Task: estimate the ML-r2SCAN+rVV10 result for C13H19NO3 (P21).
Answer: predicted bandgap energy 4.1 eV

Q: What does ML-r2SCAN meta-GGA give for Mg21PtRh2 (I-42m)?
A: The predicted bandgap energy is 0.0 eV.